{"formula": "orthorhombic ZrSi(001)/RbO(110) (Cmce) interface", "xc": "ML-r2SCAN+rVV10 with HSE06 band edges", "remark": "this method failed a lab check", "electron barrier [eV]": 1.6}
{"formula": "monoclinic La₄Al₂O₉ (100)", "sg": "P2₁/c", "xc": "ML-r²SCAN", "ionization energy [eV]": 4.7}
{"formula": "Ca2GaNbO6", "sg": "P21/c", "case": "(110) surface", "xc": "ML-r²SCAN", "surface energy [J/m2]": 1.3}
{"formula": "CaF4", "sg": "P21/m", "xc": "ML-r²SCAN", "remark": "without LO-TO splitting", "highest zone-center phonon frequency [cm-1]": 601}
{"formula": "monoclinic YScB₆O₁₂", "sg": "C2/c", "case": "magnesium-on-scandium substitution", "xc": "ML-HSE06", "remark": "further charges may be stable", "transition level above valence band (0/-1) [eV]": 0.7}
{"formula": "monoclinic ErNbO₄", "sg": "C2/c", "xc": "ML-r²SCAN", "mean linear thermal expansion at 300 K [ppm/K]": 10}
{"formula": "cubic Hf₂Ir", "sg": "Fd-3m", "xc": "ML-r²SCAN", "bulk modulus [GPa]": 166}
{"formula": "orthorhombic Ba₃Ti₄PdPbAu₃", "sg": "Pnma", "xc": "ML-r²SCAN", "bulk modulus [GPa]": 52}
{"formula": "Y6V4RuW3Au10", "sg": "Pm-3m", "xc": "ML-r²SCAN", "formation energy [eV/atom]": -0.4}
{"formula": "cubic Zr₅ScPo₂As₂N₄", "sg": "F-43m", "case": "arsenic vacancy (Vac_As) diffusion, path: the easiest", "xc": "ML-r2SCAN on a learned potential's paths", "migration barrier [eV]": 2.0}
{"formula": "Sb6O13(WO3)2", "sg": "P63/m", "case": "Sb on W's site, in the growth that favours it most", "xc": "ML-r2SCAN+rVV10 with HSE06 band edges", "remark": "further charges may be stable", "formation energy with Fermi level in mid gap [eV]": 1.4}
{"formula": "Ba2Mg2CuP3", "sg": "P63/mmc", "case": "O on P's site", "xc": "ML-r2SCAN+rVV10 with HSE06 band edges", "remark": "further charges may be stable", "transition level above valence band (+1/0) [eV]": 0.9}
{"formula": "amorphous SiO2/HfO2 with an oxide layer of 75% Mo and 25% Ga", "xc": "ML-r²SCAN", "remark": "a learned potential made the glass; this method failed a lab check; the HfO2 is largely crystalline", "threshold shift [V]": -0.11}
{"formula": "tetragonal Ti₁₄BSb₃As₃N₇ (100)", "sg": "P-4", "xc": "ML-r²SCAN", "surface energy [J/m2]": 1.2}
{"formula": "film of largely disordered BeHf on a-HfO₂", "xc": "ML-r²SCAN", "remark": "a learned potential made the glass; this method failed a lab check", "effective work function [eV]": 3.5}
{"formula": "tetragonal FrMnP", "sg": "P4/nmm", "case": "interstitial phosphorus", "xc": "ML-r2SCAN with HSE06 band edges", "remark": "further charges may be stable", "transition level above valence band (0/-1) [eV]": 0.9}
{"formula": "NaY(MoO4)2", "sg": "P21", "case": "interstitial O", "xc": "ML-r2SCAN with HSE06 band edges", "remark": "further charges may be stable", "transition level above valence band (+1/0) [eV]": 1.6}
{"formula": "triclinic GaGeH₃CO₃", "sg": "P-1", "xc": "ML-r²SCAN", "electronic permittivity": 2.8}
{"formula": "orthorhombic K₂HgSnTe₂Se₂", "sg": "Fmm2", "xc": "ML-r2SCAN+rVV10", "mean electron effective mass [m_e]": 0.3}
{"formula": "cubic Ca₆Ge₂NH", "sg": "Fm-3m", "xc": "ML-r²SCAN", "mean electron effective mass [m_e]": 0.20}
{"formula": "NiP₃–Si(110) interface", "xc": "ML-r²SCAN", "interface energy [J/m²]": 0.7}
{"formula": "trigonal V₇Se₈ (01-11)", "sg": "P-3m1", "xc": "ML-r²SCAN", "surface energy [J/m2]": 0.8}
{"formula": "fluorite-type PtIn₂(111)/B3 AlSb(110) interface", "xc": "ML-r2SCAN+rVV10 with HSE06 band edges", "remark": "this method failed a lab check", "electron barrier [eV]": 1.1}
{"formula": "Heusler Pd₂HfIn", "case": "neutral hafnium vacancy defect, under hafnium-rich conditions", "xc": "ML-r²SCAN", "formation energy [eV]": 2.0}
{"formula": "rhombohedral Pd₄Ca₃ (01-18)", "sg": "R-3m", "xc": "ML-r2SCAN+D4", "surface energy [J/m2]": 1.0}
{"formula": "film of t-HfO₂(001) on orthorhombic Sr₂PdO₃(101)", "xc": "ML-r2SCAN+rVV10", "remark": "this method failed a lab check", "work of separation [J/m²]": 0.9}
{"formula": "IrSn–ZnO(10-10) interface", "xc": "ML-r²SCAN", "interface energy [J/m²]": 1.1}
{"formula": "tetragonal TiIr₈", "sg": "I4/mmm", "xc": "ML-r²SCAN", "estimated band gap [eV]": 0.0}
{"formula": "monoclinic LuTa₃O₉", "sg": "P2₁/m", "case": "interstitial hydrogen atom", "xc": "an ML model of the study of a defect (r2SCAN, against HSE06's band edges)", "remark": "further charges may be stable", "defect's formation energy in mid-gap, under the growth that favours it [eV]": -0.2}
{"formula": "Cs3Pa3As2P4", "sg": "P-3m1", "xc": "ML-r²SCAN", "formation energy [eV/atom]": -1.0}
{"formula": "tetragonal Ti₃Pd₅ (110)", "sg": "P4/mmm", "xc": "an ML model of the study of adsorption in HSE06 (starting from r2SCAN's structures)", "adsorption energy of O by HSE06 [eV]": -2.1}
{"formula": "glassy W₈₈B₉Ge₃", "xc": "ML-r²SCAN", "remark": "a learned potential made the glass", "formation energy [eV/atom]": 0.3}